Estimates, from a fitted model

For each compound: ML-estimated band gap [eV]; ML-estimated volume modulus [GPa]; ML-estimated shear modulus [GPa]; ML-estimated average volume per atom [Å³]
CuIr0.9Zn0.1O2, 1.71 190 44.0 11.88
KGaSe1.9S0.1, 2.59 25 12.6 27.8
LiCaSb, 1.36 39 30.5 24.5
LiCa2AlS4, 4.14 53 30.7 20.7
Sr3La2P4Se16, 2.22 34 15.8 27.3
CaNiSi1.95Ge0.05O6, 5.05 130 75 10.85
Nd2Hf1.8Ru0.2O7, 2.46 170 82 13.47
Cu1.99Zn0.9476Sr0.0824Sn0.99Se4, 1.06 59 24.1 23.2